Bi18Cu4Ga6Ca15As in Pbam | ML-r²SCAN+rVV10, quasi-harmonic to first order | mean linear thermal expansion coefficient at 300 K from r2SCAN: 15.7 ppm/°C
Zr2GeO6 in Pbcn | ML-r²SCAN, quasi-harmonic to first order | mean linear thermal expansion coefficient at 300 K from r2SCAN: 6.0 ppm/°C
Cu2MgSnTe4 in Pmc21 | ML-r²SCAN+rVV10 | mean linear CTE at 300 K: 8.2 ppm/°C
Mg8Ba6I2O21 in C2/c | ML-r²SCAN | mean linear CTE at 300 K: 11.6 ppm/°C